Ho3SnTe2 (Immm) | ML-r2SCAN | modulus of elasticity in shear 38 GPa
amorphous Si47Na43Hf10 oxide | ML-r2SCAN+rVV10 (remark: a learned potential made the glass) | E$_{form}$ -2.8 eV atom⁻¹
amorphous Al51Sb27Mg22 oxide | an ML model of a learned potential | mass density ρ$_m$ 3.6 g/cm3
BiMoO4F (C2/m) | ML-r2SCAN | effective hole mass 1.7 m_e
Zr$_3$VTe$_8$ (C2/m, #12), migration of the Te interstitial, path: the easiest | ML-r2SCAN+rVV10 on a learned potential's paths | migration energy 0.4 eV
Ag2HgSiSe2S2 (Fmm2), (112) surface | ML-r2SCAN | valence band maximum below the vacuum level 5.7 eV
NaPaTiO5 (C2/c), (11-1) surface, from the bulk band edges | ML-HSE06 | valence band maximum below the vacuum level 7.5 eV
a-Bi$_{0.58}$Ge$_{0.25}$As$_{0.17}$ | ML-r2SCAN+rVV10 (remark: a learned potential made the glass) | E$_{form}$ 0.1 eV atom⁻¹